Compound, Symmetry, System, Method, Remark, Result
"a-SiO2–Al2O3–Y2O3 (63 mol% SiO2, 23.3 mol% Al2O3, 13.7 mol% Y2O3)", -, -, an ML model of a learned potential, -, volumetric mass density 3.04 g/cm3
AgAl(CO3)(OH)2, "Imma, No. 74", at 300 K, ML-r2SCAN, -, isotopically pure lattice thermal conductivity 2.61 W m⁻¹ K⁻¹
AlLi3O2, "P4_12_12, No. 92", -, ML-r2SCAN, -, conduction-band effective mass 0.89 mₑ
B2BeNi5, "I4/mcm, No. 140", (110) facet, an ML model of the study of adsorption in HSE06+D4 (starting from r²SCAN+rVV10's structures), -, E_ads of CO (HSE06+D4) -2.08 eV
Ba5GePd6, Immm, -, ML-r2SCAN, -, plasma frequency 2.46 eV
Ag3F30Ir3Mg5Si2, "P-31c, No. 163", (11-22) facet, ML-r²SCAN+U+rVV10, -, surface energy 0.78 J/m2
orthorhombic RuP2(010)/orthorhombic BaTiO3(100), -, -, ML-r²SCAN+rVV10 with HSE06 band edges, -, ΔEv (film relative to the substrate) 1.73 eV
"interface of Ga0.6875Al0.3125As with Ge, pseudomorphic on GaAs(001)", -, -, ML-HSE06 with spin–orbit coupling, this method failed a lab check, ΔEc (second layer relative to the first layer) -0.20 eV
"tetragonal TaO2(110)/6H SiC(0001)A interface, coincidence cell 2", -, -, ML-r²SCAN+rVV10 with HSE06 band edges, this method failed a lab check, barrier height ΦBn 1.30 eV
Sn3Ta7Te20, "C2/c, No. 15", -, ML-r2SCAN, -, predicted electronic band gap 0.00 eV
AgBiCa2SSe3, "P2/m, No. 10", -, ML-r2SCAN, -, valence-band hole effective mass 0.63 mₑ
Ba5Hg3, "P6_3/mcm, No. 193", -, ML-r2SCAN, -, E_form -0.40 eV/atom